Learned estimates of DFT results for known or invented materials (not calculations).

ML-r2SCAN predicts that Co in Rh at 600 K has a free energy of solute segregation to grain boundaries of -0.18 eV. ML-r2SCAN predicts that Au dissolved in Cu at 550 K has a free energy of solute segregation to grain boundaries of -0.33 eV. ML-r2SCAN predicts that Zn in Ni at 600 K has a free energy of solute segregation to grain boundaries of -0.17 eV. ML-r2SCAN predicts that N in Cu at 900 K has a free energy of solute segregation to grain boundaries of -0.56 eV.